Estimated by a model fitted to DFT

Si, vacancy–potassium complex (v_{Si}–K_{i})
functional: surrogate HSE06
remark: shallow levels aren't counted
double acceptor level (-/2-) below E_c: 0.07 eV